Estimated by a model fitted to DFT

{"compound": "YPt2 (100) grown on ZnGeP2 (100)", "method": "ML-estimated r²SCAN+rVV10", "remark": "this method failed a lab check: work of separation", "work of separation W_sep [J/m2]": 2.84}
{"compound": "CuAu (101)/TiSi2 (010) (C54 structure) interface", "method": "ML-estimated r²SCAN+rVV10", "remark": "this method has passed no lab check, and failed one on pairs that react", "work of separation W_sep [J/m2]": 2.89}
{"compound": "AlInP2 (100) [zincblende (110)] grown on Rb2PbCl6 (110)", "method": "ML-estimated r²SCAN+rVV10", "work of separation W_sep [J/m2]": 1.06}
{"compound": "Cu3Au (111)/MgO (110) (rock salt structure) interface", "method": "ML-estimated r²SCAN+rVV10", "remark": "this method failed a lab check: a work of adhesion's change between two substrates", "work of separation W_sep [J/m2]": 1.55}
{"compound": "NbAu2 (10-10) grown on ZrRu (111)", "method": "ML-estimated r²SCAN+rVV10", "work of separation W_sep [J/m2]": 4.49}
{"compound": "Au (111) grown on RbLaSe2 (0001)", "method": "ML-estimated r²SCAN+rVV10", "remark": "this method failed a lab check: work of separation", "work of separation W_sep [J/m2]": 0.36}
{"compound": "Ru2B3 (10-10) grown on Fe3Al (110)", "method": "ML-estimated r²SCAN+rVV10", "work of separation W_sep [J/m2]": 4.78}
{"compound": "ZrH2 (101) grown on Nd2O3 (01-11)", "method": "ML-estimated r²SCAN+rVV10", "remark": "this method failed a lab check: work of separation", "work of separation W_sep [J/m2]": 1.24}
{"compound": "P63/mmc Tl(10-11) on Fd-3m LaPt2(111)", "method": "ML-estimated r²SCAN+rVV10", "work of separation W_sep [J/m2]": 1.83}
{"compound": "BaO (100) grown on PbI2 (0001)", "method": "ML-estimated r²SCAN+rVV10", "work of separation W_sep [J/m2]": 0.25}
{"compound": "triclinic HfZrO4 (001) [baddeleyite (001)] grown on LaSeF (0001)", "method": "ML-estimated r²SCAN+rVV10", "work of separation W_sep [J/m2]": 1.41}
{"compound": "Ta2B (101) grown on α-W (110)", "method": "ML-estimated r²SCAN+rVV10", "work of separation W_sep [J/m2]": 5.02}